Approximate values from a learned model for real and hypothetical materials:

- AlY gate electrode on HfO2: ML-DFT-r2SCAN (remark: a learned potential made the glass; this method failed a lab check) effective work function 3.3 eV
- Pd3Ni gate electrode on Al2O3: ML-DFT-r2SCAN (remark: a learned potential made the glass; this method failed a lab check) effective work function 4.9 eV
- crystalline Mo3AlC4 gate electrode on Al2O3: ML-DFT-r2SCAN (remark: a learned potential made the glass; this method failed a lab check) effective work function 3.9 eV
- crystalline TaAlN2 gate electrode on Al2O3: ML-DFT-r2SCAN (remark: a learned potential made the glass; this method failed a lab check) effective work function 4.0 eV
- Mo3Os gate electrode on Al2O3: ML-DFT-r2SCAN (remark: a learned potential made the glass; this method failed a lab check) effective work function 4.1 eV
- CaSi gate electrode on ZrO2: ML-DFT-r2SCAN (remark: a learned potential made the glass; this method failed a lab check) effective work function 3.6 eV
- Re3Ti gate electrode on SiO2: ML-DFT-r2SCAN (remark: a learned potential made the glass; this method failed a lab check) effective work function 4.0 eV
- Zn3Hf gate electrode on HfO2, with 7 interfacial O atoms per nm²: ML-DFT-r2SCAN (remark: a learned potential made the glass; this method failed a lab check) effective work function 4.1 eV
- W3V on amorphous HfO2: ML-DFT-r2SCAN (remark: a learned potential made the glass; this method failed a lab check) effective work function 3.8 eV
- Sb3Ir gate electrode on HfO2, with 4.5 interfacial O atoms per nm²: ML-DFT-r2SCAN (remark: a learned potential made the glass; this method failed a lab check) effective work function 5.1 eV
- crystalline IrLuC2 gate electrode on ZrO2: ML-DFT-r2SCAN (remark: a learned potential made the glass; this method failed a lab check) effective work function 3.9 eV
- AlNb gate electrode on HfO2: ML-DFT-r2SCAN (remark: a learned potential made the glass; this method failed a lab check) effective work function 3.6 eV
- largely disordered AlY gate electrode on SiO2: ML-DFT-r2SCAN (remark: a learned potential made the glass; this method failed a lab check) effective work function 3.2 eV
- crystalline TaZrN2 on amorphous HfO2: ML-DFT-r2SCAN (remark: a learned potential made the glass; this method failed a lab check) effective work function 4.3 eV
- Ta3W gate electrode on HfO2: ML-DFT-r2SCAN (remark: a learned potential made the glass; this method failed a lab check) effective work function 3.8 eV
- Mo3Be gate electrode on ZrO2: ML-DFT-r2SCAN (remark: a learned potential made the glass; this method failed a lab check) effective work function 4.0 eV